Surrogate-model predictions

surrogate r²SCAN+rVV10 run on 3C-Ag (100) deposited on half-Heusler ZrCoBi (110) (remark: this method failed a lab check: work of separation) finished: W_sep = 1.92 J m-2
surrogate r²SCAN+rVV10 run on trigonal PtSe2 (0001) deposited on cubic ZrRh3 (111) finished: W_sep = 2.1 J m-2
surrogate r²SCAN+rVV10 run on face-centered cubic Au (111) deposited on tetragonal VNi3 (001) finished: W_sep = 3.7 J m-2
surrogate r²SCAN+rVV10 run on R32 Ni3Se2(01-12) on R-3m RbHoSe2(10-14) (remark: this method failed a lab check: work of separation) finished: W_sep = 0.42 J m-2